## RbNi₂P₂ (No. 26)
ML-r²SCAN results
average interband ε₂ between 800 and 2500 nm: 15